Within ML-r²SCAN+rVV10, triclinic InAlSn$_3$N$_4$ (space group P1, no. 1) is found to have a bulk modulus B$_0$ of 71 GPa.
Within ML-r²SCAN with HSE06 band edges, a CoIn$_3$/AlGaN$_2$(0001) Schottky junction (remark: this method failed a lab check) is found to have an n-SBH of 1.39 eV.
rhombohedral Sr$_3$Au$_7$Y$_2$ (space group R-3m, no. 166) was studied in ML-DFT (r2SCAN), where its estimated energy gap equals 0.00 eV.
Within ML-DFT (PBEsol), the (0001) surface of CaAl4Ti5N10 (space group P3m1) is found to have a vacuum work function of 3.30 eV.
Within an ML model of the study of a defect (r²SCAN, against HSE06's band edges), H in an interstitial position ($\mathrm{H_{i}}$) in tetragonal Ag$_2$BeSiS$_4$ (space group I-4, no. 82) (remark: further charges may be stable) is found to have a mid-gap defect formation energy in the most favourable chemical-potential limit of 1.98 eV.
a CoSn$_2$/AlN(0001) Schottky junction was studied in ML-r²SCAN with HSE06 band edges (remark: this method failed a lab check), where its n-SBH equals 1.98 eV.
hexagonal C(0001) on rhombohedral RbDyO$_2$(10-14) was studied in ML-r²SCAN+rVV10 with HSE06 band edges (remark: this method failed a lab check; 4f levels left out), where its n-SBH equals 4.17 eV.
The (010) face of orthorhombic PdAu$_4$In$_2$ (space group Cmmm, no. 65) was studied in ML-DFT (r2SCAN), where its specific surface energy equals 0.77 J/m2.